Rough figures, taken from calculations and perturbed at random.

For the electron Schottky barrier shift Δφ<sub>Bn</sub> for S for Si in plane 2 (site 1, with 4 Si as neighbours) at a contact of amorphous Ti0.50Si0.50 on Si, sample 19, the approximate HSE06 + SOC value is -0.3 eV.
The predicted pair binding energy for Ga<sub>Al</sub><sup>2-</sup> + Y<sub>Al</sub><sup>0</sup> -> (Ga<sub>Al</sub>-Y<sub>Al</sub>)<sup>2-</sup> (positive = bound) for a defect pair of Ga on the Al site and Y on the Al site in α-aluminum(III) oxide (remark: some electrons of Ga_Al(-2) may be the host's own), using approximate HSE, is about 0.52 eV.
This section concerns B on Ga's site next to In on Ga's site in wurtzite GaN (P63mc), whose pair binding energy for neutral defects (positive = bound) in approximate HSE is about 0.32 eV.
The approximate r2SCAN+rVV10 with HSE06 band edges functional places the E<sub>c</sub>(BaMoO<sub>4</sub>) - E<sub>c</sub>(Ge<sub>2</sub>As<sub>2</sub>Te<sub>5</sub>) for I41/a BaMoO4(112) on P-3m1 Ge2As2Te5(0001) at about 1.62 eV.
Note that the approximate HSE interfacial segregation energy relative to bulk Si<sub>0.5</sub>Ge<sub>0.5</sub> for an interstitial F atom at the Si<sub>0.5</sub>Ge<sub>0.5</sub>-on-Si(110) interface (1.19×10¹⁴ atoms/cm²) (remark: the alloy is an ordered stand-in) is about 0.0 eV.
Turning to a defect pair of C on the O site and P on the Si site in alpha-quartz silicon(IV) oxide (P3<sub>2</sub>21, no. 154), the approximate HSE metastable (2+/+) level relative to the valence band maximum amounts to about 0.47 eV.
With exchange and correlation described by approximate r²SCAN, the (0/-) level relative to the valence band maximum for a defect pair of In on the Ga site and a vacancy on the Ga sublattice in gallium monoarsenide (GaAs) (remark: In_Ga–v_Ga can rearrange into a lower defect) is 0.28 eV.
Modelling the MgSSe (Se content 6.25%)/HgZnS (Hg content 62.5%) interface, strained to GaAs (001) with approximate HSE06 + SOC, one finds that the E<sub>c</sub>(Hg<sub>0.625</sub>Zn<sub>0.375</sub>S) - E<sub>c</sub>(MgS<sub>0.9375</sub>Se<sub>0.0625</sub>) is about -1.95 eV.
Our approximate HSE estimate of the pair binding energy for neutral defects (positive = bound) for a defect pair of N on the As site and H at an interstitial site in gallium monoarsenide (GaAs) is about 2.0 eV.
Q: What is the approximate r2SCAN with HSE06 band edges Schottky barrier to the valence band for Si(111) contacted by TiGe<sub>2</sub>? A: 1.22 eV.
This section concerns Cu<sub>3</sub>VS<sub>4</sub>(110) on Si<sub>2</sub>N<sub>2</sub>O(110), whose E<sub>c</sub>(Cu<sub>3</sub>VS<sub>4</sub>) - E<sub>c</sub>(Si<sub>2</sub>N<sub>2</sub>O) in approximate r2SCAN+rVV10 with HSE06 band edges is -3.34 eV.
If approximate HSE is used for a defect pair of S on the O site and a native O interstitial in alpha-quartz silicon(IV) oxide (P3<sub>2</sub>21, no. 154), the resulting (+/0) level relative to the valence band maximum is about 2.51 eV.
With the approximate r²SCAN functional, the interfacial segregation energy relative to bulk In<sub>0.25</sub>Ga<sub>0.75</sub>As for the Be-on-Ga or Be-on-In substitutional defect at the interface of In<sub>0.25</sub>Ga<sub>0.75</sub>As on (001) GaAs (1.56×10¹⁴ atoms/cm²) works out to -0.03 eV.
With approximate HSE, the (3+/2+) level's depth below the conduction band minimum for N on O's site next to Sc on Hf's site in HfZrO4 (Pc, an ordered alloy) is 4.13 eV.
